Surrogate-model predictions

ML-predicted HSE06 gives the V_Ga-O_i complex in crystalline InGaZnO4, with Ga and Zn ordered in rows a binding energy of the neutral pair of 1.54 eV.
ML-HSE06 predicts that Ge on Cu's site next to Ge on Cu's site in cuprite Cu2O has a binding energy (positive if they attract) (between neutral defects) of 0.48 eV.
ML-HSE06 predicts that Lu at a site normally held by Al as a nearest neighbour of one C atom in an interstitial position in α-Al2O3 has a stabilization energy of the pair in Lu_Al(0) + C_i(-1) → Lu_Al–C_i(-1) of 0.64 eV.
ML-estimated HSE06 predicts that a complex of a F_S substitution and a Fe atom at an interstitial site in zinc-blende ZnS has an association energy for F_S(0) + Fe_i(0) → F_S–Fe_i(0) of 1.05 eV.
ML-predicted HSE06 gives the nearest-neighbour pair of a single Cu interstitial and an extra F atom between lattice sites in cubic BN a binding energy for all-neutral constituents of 5.02 eV.
estimated HSE06 predicts that the B_Si-Cl_i pair in c-Si has a neutral complex dissociation energy of 1.84 eV.
ML-predicted HSE06 gives interstitial Cu next to interstitial Li in 4H-SiC a E_B (neutral) of 1.8 eV.
surrogate HSE06 gives Be on Ga's site next to In on Ga's site in zinc-blende GaAs a binding energy, neutral complex from neutral partners of 0.02 eV.
ML-HSE06 gives interstitial Fe next to interstitial H in monoclinic ZrO2 (P21/c) a pair binding energy for a Fermi level at mid-gap of -0.1 eV.
surrogate HSE06 predicts that As in place of one Hf atom paired with a Ti atom occupying a Hf site in HfO2 (Pca21) has a binding energy with pair and constituents neutral of 0.3 eV.
estimated HSE06 predicts that one Sn atom in place of a host Ce atom adjacent to Ga substituting for Ce in fluorite CeO2 has a pair binding energy (Ga_Ce(0) + Sn_Ce(0) → Ga_Ce–Sn_Ce(0)) of 0.41 eV.
ML-predicted HSE06 predicts that the Ge_Si-P_Si complex in alpha-quartz SiO2 (P3221) has a binding energy at E_F = the valence band's top of 0.09 eV.
ML-predicted HSE06 predicts that the I_O-Sb_Y pair in cubic Y2O3 (Ia-3) has a binding energy (positive if they attract) (I_O(+1) + Sb_Y(0) → I_O–Sb_Y(+1)) of 0.86 eV.
ML-estimated HSE06 predicts that Cu on the Ge site paired with F substituting for O in rutile GeO2 has a binding energy in the neutral charge state of 4.06 eV.
ML-estimated HSE06 predicts that a complex of interstitial Cu and interstitial Fe in 2H-MoS2 (P63/mmc) has a binding energy in the neutral charge state of 0.67 eV.
ML-HSE06 gives the Zn interstitial adjacent to an interstitial Na atom in zinc-blende ZnTe an association energy for Na_i(+1) + Zn_i(+2) → Na_i–Zn_i(+3) of -0.57 eV.
estimated HSE06 gives the Li_i defect immediately neighbouring interstitial Ga in wurtzite GaN a binding energy of the +2 complex of -0.11 eV.
ML-estimated HSE06 gives a vacancy on the O site beside a Fe_La substitution in hexagonal La2O3 a fixed-charge binding energy (q = +2) of 0.46 eV.
ML-estimated HSE06 predicts that F in place of one O atom next to a Co atom at an interstitial site in bixbyite In2O3 (Ia-3) has a complex binding energy with E_F at the conduction band's bottom of -0.33 eV.
ML-estimated HSE06 gives the nearest-neighbour pair of a single O atom replacing F and one Ti atom in place of a host Ca atom in α-CaF2 a E_B (neutral) of 3.52 eV.
ML-predicted HSE06 gives Cl at a N site paired with a Lu_Al substitution in wurtzite AlN (P63mc) a pair binding energy at total charge +2 of 0.21 eV.
ML-estimated HSE06 gives the first-neighbour pair formed by a single As atom replacing In and Na occupying one In site in cubic InP (F-43m) a binding energy associated with As_In(+1) + Na_In(-2) → As_In–Na_In(-1) of 0.81 eV.
estimated HSE06 predicts that a complex of a single P atom replacing O and substitutional C on the O site at nearest-neighbour separation in β-Ga2O3 has a binding energy in the neutral charge state of 1.79 eV.
surrogate HSE06 predicts that the Mo_Si-Cu_i complex in HfSiO4 (I41/amd) has a fixed-charge binding energy for Mo_Si(0) + Cu_i(-1) → Mo_Si–Cu_i(-1) of 1.64 eV.